Estimated by a model fitted to DFT

an orthorhombic WP$_2$(010)/face-centered cubic Pd(110) junction was studied in ML-r2SCAN+rVV10, where its work per unit area to separate the interface into two free surfaces equals 3.38 J m⁻². an orthorhombic YF$_3$(101)/tetragonal SrWO$_4$(112) junction was studied in ML-r2SCAN+rVV10, where its work per unit area to separate the interface into two free surfaces equals 1.1 J m⁻². Within ML-r2SCAN+rVV10, C2/m NbSb2(10-1) on Pmmn Cu3Al(100) is found to have a work per unit area to separate the interface into two free surfaces of 1.54 J m⁻². Within ML-r2SCAN+rVV10, an α-Ga(100)/β-Co(111) junction is found to have a work per unit area to separate the interface into two free surfaces of 3.35 J m⁻². Within ML-r2SCAN+rVV10, a monoclinic Ni$_5$Ge$_3$(100)/monoclinic TaON(11$\bar{1}$) junction (remark: this method failed a lab check: work of separation) is found to have a work per unit area to separate the interface into two free surfaces of 1.82 J m⁻². Within ML-r2SCAN+rVV10, Pm-3m NbO(100) on I-42d AgInTe2(001) (remark: this method failed a lab check: work of separation) is found to have a work per unit area to separate the interface into two free surfaces of 2.08 J m⁻². Within ML-r2SCAN+rVV10, a cubic VH$_2$(110)/rhombohedral MgPdF$_6$(01$\bar{1}$2) junction (remark: this method failed a lab check: work of separation) is found to have a work per unit area to separate the interface into two free surfaces of 3.5 J m⁻². Within ML-r2SCAN+rVV10, Cmcm NiB(111) on I4/mcm Co2B(101) is found to have a work per unit area to separate the interface into two free surfaces of 5.34 J m⁻².